GaAsP (18.75% P)/Zn0.5625Cd0.1875Mg0.25Se interface grown on CdS(001) by ML-HSE06+SOC (remark: this method failed a lab check) → electron barrier from the first layer into the second 0.2 eV